Within ML-r2SCAN, Ca2IrRh3Si4 (P-4m2) is found to have a reflectance (650 nm) of 57 %.

Within ML-r2SCAN, HfNb3Al2C2 (#156) is found to have a reflectance (650 nm) of 47 %.

Within ML-r2SCAN, TaPd9Zn2 (#123) is found to have a reflectance (650 nm) of 63 %.

Y8Hf4Zr7Rh10 (#82) was studied in ML-r2SCAN, where its reflectance (650 nm) equals 53 %.

ScNi8Si2 (#12) was studied in ML-r2SCAN, where its reflectance (650 nm) equals 62 %.

Pd2PtZn2 (#65) was studied in ML-r2SCAN, where its reflectance (650 nm) equals 61 %.

InZrAl (#129) was studied in ML-r2SCAN, where its reflectance (650 nm) equals 55 %.

BaCoIn (#164) was studied in ML-r2SCAN, where its reflectance (650 nm) equals 51 %.